Surrogate-model predictions

ML-r2SCAN+rVV10 predicts that P-6m2 MoP(0001) on Im-3m Nb(100) has a W_sep of 4.9 J/m^2.